crystal; space group; functional; unscreened plasma energy of free electrons [eV]
Sc3AgGa2; P4/mmm, tetragonal; ML-r2SCAN meta-GGA; 3.12
Y2Cu15Al2; R-3m; ML-r2SCAN meta-GGA; 4.56
PdMgFeGa2; P4/mmm, tetragonal; ML-r2SCAN meta-GGA; 3.06
Hf2ScVFe2B9; P4/mmm, tetragonal; ML-r2SCAN meta-GGA; 2.49
Ca2Pd6InP; C2/m, monoclinic; ML-r2SCAN meta-GGA; 3.20
Rh3Mg7; C2/m; ML-r2SCAN meta-GGA; 4.40
Mn2Al4Zn2C; I4/mmm; ML-r2SCAN meta-GGA; 3.72
Ba3TiP6Rh25; I4/mmm, tetragonal; ML-r2SCAN meta-GGA; 3.43